# Estimates from a network trained on simulations for materials that may not exist

[ML-HSE06] Si-Sc-O-N glass (cation ratio Si:Sc = 95:5, N/(N+O) = 0.22) (remark: a learned potential made the glass): predicted energy gap including band tails = 4.60 eV
[ML-HSE06 + spin-orbit coupling] Si1−xGex (x = 0.21875)/Ge heterostructure, strained to Si0.95Ge0.05 (110) (remark: this method failed a lab check): barrier height for holes going from Si0.78125Ge0.21875 to Ge = -0.85 eV
[ML-r2SCAN+U, with HSE06's ε∞] BaMn4O12Ra3 (R-3m): static k value = 25.7
[ML-r2SCAN+rVV10] tetragonal SnO(001) on rhombohedral GeSb2Te4(0001) (remark: this method failed a lab check): W_sep = 0.28 J/m2
[ML-r2SCAN] Nb4CoSi (I422): ωp = 2.51 eV
[ML-r2SCAN+rVV10 with HSE06 band edges] Pt(111) on TiO2(001) (brookite structure): electron injection barrier = 1.17 eV
[ML-HSE06] Li2S6UZn2 (C2/m): predicted energy band gap = 2.02 eV
[ML-HSE06 + spin-orbit coupling] ZnxMg1−xSe (x = 0.8125)/GaAs1−xPx (x = 0.75) heterostructure, strained to In0.125Al0.875As (110) (remark: this method failed a lab check): barrier height for electrons going from Zn0.8125Mg0.1875Se to GaAs0.25P0.75 = -0.03 eV
[ML-r2SCAN+rVV10 with HSE06 band edges] monolayer GaTe on W(111) (remark: this method failed a lab check): electron injection barrier = 1.11 eV
[ML-r2SCAN] BeGePd2 (I4/mmm), V_{Ge}[0] defect, under germanium-rich conditions: E_f = 0.35 eV
[ML-r2SCAN+rVV10] BaHfZrOx glass (Ba:Hf:Zr = 66:18:16) (remark: a learned potential made the glass): formation energy per atom = -3.31 eV/atom
[ML-HSE06] SiAg9F13 (I4mm): predicted energy band gap = 1.95 eV
[ML-r2SCAN+rVV10] single-layer BiOBr/Ni(100) interface: Wad (unrelaxed) = 0.70 J/m2
[ML-r2SCAN] Sc5Al (Cmmm), neutral Sc vacancy, Sc-rich: E_f = 1.47 eV
[ML-r2SCAN] AgF6KNa (C2): incompressibility = 27.2 GPa
[ML-r2SCAN+rVV10] C12H6HgI2N2O2 (Cc): mh = 3.5 m_e